| Crystal | Symmetry | Theory | Predicted bandgap energy [eV] |
|---|---|---|---|
| Ca2Mg5ZrSn2 | #132 | ML-DFT-HSE06 | 0.0 |
| HfSnO4 | #88 | ML-DD-r2SCANH | 5.8 |
| Tl2BaSiS4 | #2 | ML-G0W0 with spin-orbit coupling | 3.2 |
| Ca2Cu2NbIn | P-6m2 | ML-DFT-HSE06 | 0.0 |